# ML estimates for real and hypothetical materials (not calculations)

ML-r2SCAN run on hexagonal YHf4In4 (P63/mmc, hexagonal), In/Y site exchange, charge: 0 finished: antisite pair formation energy (nearby sites) = 1.51 eV
ML-r2SCAN run on Ca2MnIr3Ge4 (P-4m2), Ir and Mn on each other's sites, charge: 0 finished: antisite pair formation energy (nearby sites) = -0.10 eV
ML-r2SCAN run on CaTi3HPb4Au4 (I-43d), Au and Pb on each other's sites, charge: 0 finished: antisite pair formation energy (nearby sites) = 1.25 eV
ML-r2SCAN run on tetragonal La2MgGe2 (P4/mbm, tetragonal), Mg/Ge site exchange, charge: 0 finished: antisite pair formation energy (nearby sites) = 1.64 eV
ML-r2SCAN run on Ba11Ni4Ca9 (Cmmm), Ca and Ni on each other's sites, charge: 0 finished: antisite pair formation energy (nearby sites) = 1.19 eV
ML-r2SCAN run on tetragonal Hf3SiO8 (I-42m, tetragonal), Hf/Si site exchange, charge: 0 finished: antisite pair formation energy (nearby sites) = 1.66 eV
ML-r2SCAN run on monoclinic Na2Li2PbO4 (C2/m, monoclinic), Na/Li site exchange, charge: 0 finished: antisite pair formation energy (nearby sites) = 0.68 eV
ML-r2SCAN run on orthorhombic Sr2Si (Pnma, orthorhombic), Si/Sr site exchange, charge: 0 finished: antisite pair formation energy (nearby sites) = 4.38 eV
ML-r2SCAN run on Ti3Sc3C (Fd-3m), Sc and Ti on each other's sites, charge: 0 finished: antisite pair formation energy (nearby sites) = 0.54 eV
ML-r2SCAN+rVV10 run on trigonal CrTe2 (P-3m1, trigonal), Cr/Te site exchange, charge: 0 finished: antisite pair formation energy (nearby sites) = 2.85 eV
ML-r2SCAN run on tetragonal MnPt4Cu11 (I4/mmm, tetragonal), Cu/Mn site exchange, charge: 0 finished: antisite pair formation energy (nearby sites) = -0.09 eV
ML-r2SCAN run on orthorhombic Ca2Cu2Si (Immm, orthorhombic), Cu/Ca site exchange, charge: 0 finished: antisite pair formation energy (nearby sites) = 2.35 eV
ML-r2SCAN run on ZrZn2Fe2Mo2Se2O8 (I4/mmm), Zn and Se on each other's sites, charge: 0 finished: antisite pair formation energy (nearby sites) = 4.66 eV
ML-r2SCAN run on orthorhombic ordered Ba0.5Ca0.5Al2O4 (Imm2, orthorhombic), Ba/Ca site exchange, charge: 0 finished: antisite pair formation energy (nearby sites) = 1.26 eV
ML-r2SCAN run on tetragonal NiAl3 (I4/mmm, tetragonal), Al/Ni site exchange, charge: 0 finished: antisite pair formation energy (nearby sites) = 1.47 eV
ML-r2SCAN run on rhombohedral YCuMgO3 (R3m, rhombohedral), Mg/Cu site exchange, charge: 0 finished: antisite pair formation energy (nearby sites) = 2.12 eV
ML-r2SCAN+rVV10 run on KY2AgS4 (Cmcm), K and S on each other's sites, charge: 0 finished: antisite pair formation energy (nearby sites) = 5.17 eV
ML-r2SCAN run on tetragonal LaMg2P2 (P4/nmm, tetragonal), Mg/P site exchange, charge: 0 finished: antisite pair formation energy (nearby sites) = 3.14 eV
ML-r2SCAN+U run on InFe3N4O12 (Im-3), Fe and N on each other's sites, charge: 0 finished: antisite pair formation energy (nearby sites) = 2.59 eV
ML-r2SCAN run on orthorhombic Na2ZrO3 (Fddd, orthorhombic), Zr/Na site exchange, charge: 0 finished: antisite pair formation energy (nearby sites) = 1.95 eV
ML-r2SCAN run on triclinic Ga7LaSi8 (P-1, triclinic), Ga/La site exchange, charge: 0 finished: antisite pair formation energy (nearby sites) = 2.46 eV
ML-r2SCAN run on tetragonal Ti6C5O (P4/mmm, tetragonal), Ti/C site exchange, charge: 0 finished: antisite pair formation energy (nearby sites) = 9.98 eV
ML-r2SCAN+rVV10 run on SnSiS3 (P21/c), Sn and Si on each other's sites, charge: 0 finished: antisite pair formation energy (nearby sites) = 2.04 eV
ML-r2SCAN run on tetragonal Nb2CrRh5B2 (P4/mbm, tetragonal), Cr/Nb site exchange, charge: 0 finished: antisite pair formation energy (nearby sites) = 0.57 eV